Rough figures, taken from calculations and perturbed at random

A complex of a Si atom occupying a Ga site and Te on the P site in zinc-blende GaP (F-43m) was studied in approximate HSE06, where its neutral binding energy equals 1.64 eV.
Within approximate HSE06, the La_Hf-La_Hf complex in hafnon, HfSiO4 is found to have a E(-1/-2) − E_VBM of 1.27 eV.
A complex of substitutional S on the Si site and one F atom in an interstitial position at nearest-neighbour separation in silicon was studied in approximate HSE06, where its binding energy (positive if they attract) (between neutral defects) equals 1.59 eV.
Within approximate HSE06, the Ga vacancy adjacent to the Zn-on-Ga substitution in InGaZnO4 (P2/m) (an ordered alloy) (remark: Zn_Ga–v_Ga(-4) may not be converged; v_Ga can rearrange into a lower defect) is found to have a binding energy (positive if they attract) (Zn_Ga(-1) + v_Ga(-3) → Zn_Ga–v_Ga(-4)) of -1.43 eV.
In on Hf's site next to S on O's site in monoclinic HfO2 (P21/c) was studied in approximate HSE06 (remark: In_Hf–S_O(+5) can rearrange into a lower defect; In_Hf–S_O(+5) may not be converged; the host may rearrange around S_O(+6); S_O(+6) may not be converged; a level of In_Hf–S_O may be missing), where its binding energy for In_Hf(-1) + S_O(+6) → In_Hf–S_O(+5) equals 2.1 eV.
Within approximate HSE06, a C atom occupying a B site next to O on the N site in BN (F-43m) is found to have an energy lowering upon pairing, C_B(+1) + O_N(+1) → C_B–O_N(+2) of -1.71 eV.
Interstitial Ta diffusion in LaAlO3 (R-3c) (rhombohedral, charge +2, unpaired electrons: 1) was studied in approximate r2SCAN, where its activation energy for migration (in all three dimensions) equals 1.52 eV.
Within approximate r2SCAN meta-GGA, vanadium diffusing interstitially in germanium oxide (GeO₂) (P3₁21, trigonal) (α-quartz, charge state +2, unpaired electrons: 3) is found to have an E_m along [0 0 1] of 0.16 eV.
Within approximate HSE06, interstitial Sn atoms [+4] in β-Ga2O3 (remark: r2SCAN's barrier changed by +0.36 eV from the smaller supercell to the larger, so it may not be converged in the cell's size; In r2SCAN a form with the displaced host atom further from the guest, or the host further rearranged, lies up to 0.5 eV below the lowest compact form) is found to have a migration barrier (along [0 0 1]) of 1.21 eV.
The first-neighbour pair formed by substitutional N on the O site and Al on the Sc sublattice in bixbyite Sc2O3 was studied in approximate HSE06, where its energy of the 0/-1 transition above the valence band top equals 2.33 eV.
An Y atom occupying a Zr site beside N replacing an O atom in monoclinic ZrO2 (P21/c) was studied in approximate HSE06 (remark: N_O–Y_Zr(+6) has rearranged away from the named sites; the host may rearrange around N_O–Y_Zr(+6); N_O–Y_Zr(+6) may not be converged; the host may rearrange around Y_Zr(+1)), where its fixed-charge binding energy (q = +6) equals 1.13 eV.
A nearest-neighbor pair of Si at an Al site and O on the N site in wurtzite AlN (P63mc) was studied in approximate HSE06 (remark: at or just beyond a band edge in HSE06), where its transition level above valence band (-1/-2) equals 5.79 eV.
Within approximate HSE06, Al in place of one Zr atom paired with a Ta atom occupying a Hf site in Hf0.5Zr0.5O2 in hafnia's polar orthorhombic form, with Hf and Zr in alternate (001) planes (remark: some electrons of Al_Zr–Ta_Hf(-5) may be the host's own; Al_Zr–Ta_Hf(-5) may not be converged; some electrons of Ta_Hf(-4) may be the host's own) is found to have a complex binding energy, Al_Zr(-1) + Ta_Hf(-4) → Al_Zr–Ta_Hf(-5) of -0.18 eV.
Within approximate HSE06, an As vacancy beside a B atom occupying a Ga site in zinc-blende GaAs (remark: B_Ga–v_As can rearrange into a lower defect; v_As can rearrange into a lower defect) is found to have a binding energy (positive if they attract) (Fermi level at the valence band's top) of 0.25 eV.
Within approximate HSE06, Cl on O's site next to S on O's site in wurtzite ZnO (P63mc) is found to have a binding energy (positive if they attract) (Fermi level at the conduction band's bottom) of 0.01 eV.
An extra N atom between lattice sites paired with As occupying one N site at nearest-neighbour distance in wurtzite GaN was studied in approximate HSE06 (remark: As_N–N_i(-1) is lower with its parts further apart), where its energy released by the reaction As_N(0) + N_i(-1) → As_N–N_i(-1) equals -0.63 eV.